Properties predicted by machine learning (not simulated directly).

With ML-r²SCAN+rVV10, we obtain for P21/c Pd7Se2(100) on Fm-3m CdF2(111), fit 3 (remark: this method failed a lab check) a work of separation of 0.70 J m-2.